monoclinic Sc2Mn4Zn3Mg3Na2Se14 [No. 6] by ML-HSEsol -> estimated Eg 2.39 eV
orthorhombic Mn6ScGe6 [No. 71], (121) slab by ML-BEEF-vdW, on RPBE's structures -> BEEF-vdW hydrogen adsorption energy E_ads -0.47 eV
tetragonal Ru2MnZr3 [No. 123] by ML-r²SCAN -> shear modulus μ 71 GPa
P-3m1 CaMg2N2(10-11) on P63/mmc MoSe2(0001) by ML-r2SCAN+rVV10 with HSE06 band edges -> valence band offset of the film with respect to the substrate 0.64 eV
Rh(001) on MgAl2O4(001) (spinel structure) by ML-r2SCAN+rVV10 (remark: this method failed a lab check) -> work of separation W_sep 1.14 J m-2
U3Mn4CuPb8O24 [P-1] by ML-r²SCAN -> estimated Eg 0.49 eV
amorphous Si52Co24Nb24 oxide by ML-r2SCAN with HSE06's shift (remark: a learned potential made the glass; this method failed a lab check) -> estimated Tauc gap 4.55 eV
Pm-3m TiIr3(100)/F-43m silicon carbide (110) interface by ML-r2SCAN+rVV10 with HSE06 band edges (remark: this method failed a lab check) -> electron Schottky barrier 0.74 eV